We used a machine-learned model to estimate what the named method would give for every value below; these are not calculations or measurements. Some random noise has been added.

With exchange and correlation described by surrogate r2SCAN, the dopant segregation energy (best interface site relative to the semiconductor interior, negative if the interface is preferred) for the F interstitial at the interface between VNi$_2$ (relaxed from COD 1523674) and Ge(001) (remark: an idealized interface) is -0.8 eV.
The surrogate r2SCAN data give the interface segregation energy (referenced to the dopant inside the semiconductor, negative if the best interface site attracts it) for an interface between Ag and Ge(001) containing substitutional As (remark: an idealized interface) as -1.2 eV.
In the surrogate r2SCAN description of a single Cu interstitial at the interface between Lu$_3$Si$_5$ and Si(111) (remark: an idealized interface), the interface segregation energy is about -1.3 eV.
With exchange and correlation described by surrogate r2SCAN, the segregation energy per dopant atom for Ga substituting for Si at the ScAl$_3$ (Cu3Au type)/SiGe(001) interface (remark: an idealized interface) is -0.25 eV.
For an interface between YGe (CrB type) and Si(110) containing an interstitial Cl atom (remark: an idealized interface), surrogate r2SCAN gives the segregation energy (best interface site versus semiconductor bulk, negative values favour pile-up) as about -3.22 eV.
In the case of the Cr$_3$Si (A15)/Si(110) heterointerface hosting the Ni_i defect (remark: an idealized interface), the bulk-to-interface transfer energy (dopant energy at the best interface site minus that in the semiconductor) from surrogate r2SCAN is about -1.9 eV.
The short answer is that the surrogate r2SCAN interface segregation energy (lowest-energy interface site minus semiconductor bulk site) for F at an interstitial site at an interface site in the Ca$_5$Ge$_3$/Si(110) stack (remark: an idealized interface) is about -4.3 eV.
Going by surrogate r2SCAN, the segregation energy (negative when the best interface site is more stable than a site inside the semiconductor) for the NiSi$_2$/SiGe(001) interface with the Mn interstitial (remark: an idealized interface) should be about -3.5 eV.
Density functional theory with surrogate r2SCAN puts the segregation energy (energy change on moving the dopant from inside the semiconductor to its most stable interface site) for the Ru_i defect at an interface site in the V$_2$B$_3$ (relaxed from COD 1510956)/Si(001) stack (remark: an idealized interface) at -2.90 eV.
In surrogate r2SCAN, the segregation energy (energy change on moving the dopant from inside the semiconductor to its most stable interface site) associated with V$_3$Ge (relaxed from COD 1538974) on Si(111) with a single In atom replacing Si at the interface (remark: an idealized interface) is about -1.4 eV.
For a system consisting of Se on the Si sublattice sitting between the BaGe film and the Si(001) surface (remark: an idealized interface), the surrogate r2SCAN segregation energy per dopant atom is -2.65 eV.
With the surrogate r2SCAN functional, the segregation energy for one C atom in an interstitial position where Ti$_3$Ga meets Si(111) (remark: an idealized interface) works out to -3.51 eV.
